Estimates from a network trained on simulations for materials that may not exist (not simulated directly)

compound  space group  theory  resistivity at 300 K [μΩ cm]
Sr2PdAu3  P6/mmm  ML-DFT (r2SCAN)  14.4
Zr3GeN  Cmcm  ML-DFT (r2SCAN)  35.2
DyOsB2  Pnma  ML-DFT (PBEsol)  163
Hf2Mg12GeAu12  P31m  ML-PBEsol+SOC  30.7
TaMnP  P-6m2  ML-PBEsol+SOC  68
NiSbSe  P2_13  ML-DFT (r2SCAN)  29.8
RhO2  Pnma  ML-DFT (r2SCAN)  69
SrRhSn  P6_3/mmc  ML-DFT (r2SCAN)  29.9
Ta3CoB5  Amm2  ML-DFT (r2SCAN)  26.5
Na6Y19B27  P4/nmm  ML-PBEsol+SOC  42.5
CaCrP  Cm  ML-DFT (r2SCAN)  97
PdAu2Sb4  C2/m  ML-PBEsol+SOC  22.0
HfTiAg2Ge4  P4mm  ML-DFT (r2SCAN)  25.5
Hf5In2Ga2Sn5Te6  R3m  ML-DFT (r2SCAN)  52
Au3Ti  Pmmn  ML-DFT (r2SCAN)  39.5
LuPt2Si2  I4/mmm  ML-DFT (PBEsol)  22.8
La4P3Se  I4/mmm  ML-DFT (r2SCAN)  22.0
Rh2AlSi  P63/mmc  ML-DFT (r2SCAN)  12.1
LaRuGa4  Pmma  ML-DFT (r2SCAN)  51
Ta2NbC3  P-3m1  ML-PBEsol+SOC  20.0
Y4TiSiGe2  Pnma  ML-DFT (r2SCAN)  167
Zr4C3Dy  Pm-3m  ML-PBEsol+SOC  38.5
Mg5W5Mo2  C2/m  ML-DFT (r2SCAN)  38.5
Hf4Fe3In  P4/mmm  ML-DFT (r2SCAN)  27.7